Calculated results with some random noise added

{"formula": "hexagonal GaN", "case": "Ca atom occupying a Ga site next to a Li_i interstitial", "xc": "approximate HSE06", "reaction energy gain for Ca_Ga(0) + Li_i(+1) → Ca_Ga–Li_i(+1) [eV]": -0.02}
{"formula": "monoclinic HfO2", "case": "complex of zirconium substituting for hafnium and interstitial fluorine", "xc": "approximate HSE06", "remark": "Zr_Hf–F_i can rearrange into a lower defect; F_i can rearrange into a lower defect", "binding energy (positive if they attract) (Zr_Hf(0) + F_i(-1) → Zr_Hf–F_i(-1)) [eV]": 0.04}
{"formula": "Hf0.5Zr0.5O2 in hafnia's polar orthorhombic form, with Hf and Zr in alternate (001) planes", "case": "Al on Hf's site next to N on O's site", "xc": "approximate HSE06", "binding energy (attraction positive) for Al_Hf(-1) + N_O(-1) → Al_Hf–N_O(-2) [eV]": -0.4}
{"formula": "Si", "sg": "Fd-3m", "case": "La migration by the interstitial mechanism, diamond-cubic, charge +3", "xc": "approximate r2SCAN", "remark": "At the highest saddle the closed shell isn't the lowest electronic state; If the spin changes on the way, to 2 unpaired electrons, the barrier in r2SCAN could be as low as 0.94 eV; If the spin changes on the way, to 2 unpaired electrons, the barrier in HSE06 could be as low as 1.17 eV", "long-range migration barrier (in all three dimensions) [eV]": 0.85}
{"formula": "α-quartz SiO2", "case": "1NN complex of Ga at a site normally held by Si with the P_Si substitutional defect", "xc": "approximate HSE06", "binding energy with pair and constituents neutral [eV]": 6.37}
{"formula": "4H-SiC", "sg": "P63mc", "case": "complex of an As_Si substitution and a vacant Si site", "xc": "approximate HSE06", "remark": "As_Si–v_Si(+1) can rearrange into a lower defect; As_Si–v_Si can rearrange into a lower defect; v_Si can rearrange into a lower defect", "energy released by the reaction As_Si(+1) + v_Si(0) → As_Si–v_Si(+1) [eV]": -0.17}
{"formula": "α-Al2O3", "sg": "R-3c", "case": "Si in place of one Al atom", "xc": "approximate HSE06", "remark": "some electrons of Si_Al(-2) may be the host's own", "ε(-1/-2) − E_V [eV]": 7.63}
{"formula": "β-Ga2O3", "case": "Mg on the Ga sublattice immediately neighbouring Mg at a site normally held by Ga", "xc": "approximate HSE06", "fixed-charge binding energy for Mg_Ga(0) + Mg_Ga(+1) → Mg_Ga–Mg_Ga(+1) [eV]": -0.1}